Surrogate-model predictions

cubic Sc2O3 (Ia-3), B on Sc's site next to Ta on Sc's site / ML-predicted DFT-HSE06 (remark: shallow levels aren't counted) / (-/2-) double acceptor level above the valence band: 5.35 eV
HfZrO4 (Pc), interstitial F next to interstitial H, an ordered alloy / surrogate DFT-HSE06 (remark: shallow levels aren't counted) / (0/2-) transition level above the valence band: 4.15 eV
bixbyite Y2O3, Hf_{Y}–P_{Y} complex / ML-estimated DFT-HSE06 (remark: shallow levels aren't counted) / (3+/+) transition level above the valence band: 3.56 eV
β-Ga2O3 (C2/m, no. 12), Zn_{Ga}–O_{i} complex / ML-estimated DFT-HSE06 (remark: shallow levels aren't counted) / (+/0) donor level above the valence band: 0.8 eV
bixbyite In2O3, Sc_{In}–Fe_{i} complex / ML-DFT-HSE06 (remark: shallow levels aren't counted) / (3+/2+) triple donor level above the valence band: 0.86 eV
monoclinic HfO2 (P21/c), Nb on Hf's site next to W on Hf's site / ML-predicted DFT-HSE06 (remark: shallow levels aren't counted) / (+/0) donor level above the valence band: 3.75 eV
ZnO, Ga_{O}–Be_{i} complex / surrogate DFT-HSE06 (remark: shallow levels aren't counted) / (3+/+) transition level above the valence band: 0.71 eV
2H-MoS2 (P63/mmc), W on Mo's site next to interstitial vanadium (V, which isn't a vacancy) / estimated DFT-HSE06 (remark: shallow levels aren't counted) / (2+/+) double donor level above the valence band: 0.82 eV
α-SnO (P4/nmm), Li on Sn's site next to Si on Sn's site / estimated DFT-HSE06 (remark: shallow levels aren't counted) / (0/-) acceptor level above the valence band: 0.1 eV
tungstenite (WS2) (P6_3/mmc, no. 194), C_{i}–H_{i} complex / ML-estimated DFT-HSE06 (remark: shallow levels aren't counted) / (+/0) donor level above the valence band: 0.8 eV
α-quartz SiO2, Be_{Si}–S_{O} complex / surrogate DFT-HSE06 (remark: shallow levels aren't counted) / (0/-) acceptor level above the valence band: 3.97 eV
rutile SnO2 (P4_2/mnm, no. 136), defect pair of substitutional zinc on the tin site and interstitial vanadium / ML-predicted DFT-HSE06 (remark: shallow levels aren't counted) / (2+/+) double donor level above the valence band: 0.25 eV
4H-SiC, Be_{Si}–Ni_{i} complex / surrogate DFT-HSE06 (remark: shallow levels aren't counted) / (+/0) donor level above the valence band: 0.03 eV
tetragonal SrTiO3, As_{Ti}–Cd_{Sr} complex / ML-predicted DFT-HSE06 (remark: shallow levels aren't counted) / (+/-) transition level above the valence band: 2.97 eV
MgO (Fm-3m), As on O's site next to Mn on Mg's site / estimated DFT-HSE06 (remark: shallow levels aren't counted) / (3+/2+) triple donor level above the valence band: 0.84 eV
hexagonal La2O3, B_{La}–I_{O} complex / ML-DFT-HSE06 (remark: shallow levels aren't counted) / (5+/3+) transition level above the valence band: 0.67 eV